Estimates for ideal, clean interfaces

estimated r²SCAN+rVV10 run on I4/mmm Li₂CN₂(100) with a P4/nmm ZrS(001) overlayer (remark: this method failed a lab check: work of separation) finished: work of separation = 0.6 J/m²
estimated r²SCAN+rVV10 run on R-3c InF₃(10-14) with a Fm-3m HfB₁₂(100) overlayer (remark: this method failed a lab check: work of separation) finished: work of separation = 2.2 J/m²
estimated r²SCAN+rVV10 run on Pbam Bi₂Al₄O₉(100) with a P-4m2 AlInAs₂(112) [zincblende (110)] overlayer finished: work of separation = 0.8 J/m²
estimated r²SCAN+rVV10 run on P6/mmm MgB₂(10-10) with a Fddd TiSi₂(111) overlayer finished: work of separation = 3.1 J/m²